Estimated by a model fitted to DFT

ML-r2SCAN+rVV10 predicts that Au(110) (Fm-3m) grown on CuAlO₂(01-12) (R-3m) (remark: this method failed a lab check: work of separation) has a work of separation per unit area of 1.03 J/m².
ML-r2SCAN+rVV10 predicts that Ir(001)/N-terminated Ta₂N(11−21) (ε-Fe2N structure) (remark: this method has passed no lab check, and failed one on pairs that react) has an interface separation energy of 3.89 J/m².